Surrogate-model predictions (not first-principles results).

With ML-DFT (r2SCAN), we obtain for Si(001) covered by FeGe, with Sn segregation an interface energy of 1.45 J/m². Calculations on ZnSe(110) covered by NbGa3 with ML-DFT (r2SCAN) yield an interface energy of 1.17 J/m².